ML estimates for known or invented materials (not first-principles results):

disilicon dinitride oxide (110) (sinoite type) with a scandium (0001) overlayer by ML-r²SCAN+rVV10 (remark: this method failed a lab check) -> work of interfacial separation per unit area 3.0 J m⁻²
titanium dioxide (110) (brookite structure) with a zinc (0001) overlayer by ML-r²SCAN+rVV10 (remark: this method failed a lab check) -> work of interfacial separation per unit area 0.6 J m⁻²